crystal; theory; remark; work of separation with slabs frozen at the interface geometry [J/m²]
Au3Mn on amorphous SiO2; ML-r2SCAN; a learned potential made the glass; 0.2
crystalline Ta3Ga deposited on Al2O3, with 2 O/nm² at the interface; ML-r2SCAN; a learned potential made the glass; 2.7
Y3Hf deposited on Al2O3; ML-r2SCAN; a learned potential made the glass; 4.0
AgCa deposited on SiO2; ML-r2SCAN; a learned potential made the glass; 2.2
IrLa on amorphous Al2O3; ML-r2SCAN; a learned potential made the glass; 2.3
ReY on amorphous HfO2; ML-r2SCAN; a learned potential made the glass; 3.3
crystalline NbAlN2 deposited on HfO2, with 7 O/nm² at the interface; ML-r2SCAN; a learned potential made the glass; 4.9
Pd3Sn deposited on SiO2; ML-r2SCAN; a learned potential made the glass; 0.2